According to an ML model of a learned potential, Se0.77Si0.23 glass has a density ρ of 3.4 g cm⁻³.

At the ML-r2SCAN+rVV10 level, face-centered cubic Pd (100)/cubic AgCl (100) (remark: this method failed a lab check) shows a work of separation (WoS) of 1.5 J/m2.

According to ML-r2SCANh, tetragonal VLaO4 [I41/amd] has a high-frequency dielectric constant ε∞ of 3.7.

According to ML-r2SCAN, the (101) surface of LaCr2In2Te3Ir3 [I4/mmm] has an E_surf of 0.8 J/m2.

At the ML-r2SCAN level, the TiRe–amorphous HfO2 interface (remark: a learned potential made the glass; this method failed a lab check) shows a Φm,eff of 3.7 eV.

At the ML-r2SCAN with hybrid band edges level, amorphous Sn0.3Si0.7O2/GaN (remark: a learned potential made the glass; this method failed a lab check) shows a conduction band offset (Si0.7Sn0.3O2 relative to GaN) of 1.1 eV.

According to ML-r2SCAN+rVV10, hexagonal V2AlC (0001)/orthorhombic SrZrO3 (010) (remark: this method failed a lab check) has a work of separation (WoS) of 2.1 J/m2.

According to ML-r2SCAN, CaAuSn [Imm2] has an enthalpy of formation of -0.8 eV/atom.

According to ML-r2SCAN, Ta3Ru5B2 [P4/mbm] has a ħω_p of 2.7 eV.

At the ML-r2SCAN level, Be in hcp Co at 600 K shows a grain boundary segregation free energy of -0.3 eV.

At the ML-r2SCAN+rVV10 with HSE06 band edges level, Ho on La's site in RbLaS2 [Pmn21] (in the growth that favours it most) (remark: further charges may be stable) shows a defect formation energy E^f for a mid-gap Fermi level of 0.1 eV.

At the ML-r2SCAN level, Ag with Zn in solid solution (900 K) shows a grain boundary segregation free energy of -0.1 eV.

According to ML-r2SCAN, a (2-1-13) slab of rhombohedral Ta3AlN6 [R3] has an adsorption energy of CH3 calculated with the r²SCAN functional of 0.2 eV.

At the ML-r2SCAN+rVV10 with HSE06 band edges level, a rhombohedral PdCoO2 (0001)/orthorhombic BaZnOS (010) Schottky contact (remark: this method failed a lab check) shows an electron injection barrier of 1.1 eV.

According to ML-HSE06, monoclinic BaFe2P2O8 [P21] has a high-frequency dielectric constant ε∞ of 2.9.

At the ML-HSE06 level, PrAcAl2O6 [R32] shows an enthalpy of formation of -3.4 eV/atom.

According to ML-r2SCAN, a dilute W impurity in cubic Ag [Fm-3m] has a dissolution energy from the elemental solute of 3.4 eV.

At the ML model of the study of a defect (r2SCAN, against HSE06's band edges) level, Sn_{P} in tetragonal CdGeP2 [I-42d] (remark: further charges may be stable) shows a defect formation energy at mid-gap under the most favorable growth conditions of 1.5 eV.

According to ML-r2SCAN, cubic BiIrSc [F-43m] has a bulk modulus B0 of 120 GPa.

According to ML-HSE06, rhombohedral In3Ba3P5 [R-3c] has a high-frequency dielectric constant ε∞ of 8.

At the ML-r2SCAN level, a (10-14) slab of rhombohedral Bi2Mn2Ba2O [R3] shows an ionization potential (IP) of 3.5 eV.

At the ML-r2SCAN level, the (13-3) surface of Sr(BrO3)2 [Cc] shows an ionization potential (IP) of 7.2 eV.

At the ML-r2SCAN+rVV10 level, neutral V_{Se} in monoclinic HfSSe [P21/m] (under selenium-rich conditions) shows a ΔEf of 3.8 eV.

According to ML-HSE06 with spin–orbit coupling, the interface of Si with Al0.5625Ga0.4375As0.3125P0.6875, strained to Ge (110) (remark: this method failed a lab check) has a valence band offset (Si relative to Al0.5625Ga0.4375As0.3125P0.6875) of 0.4 eV.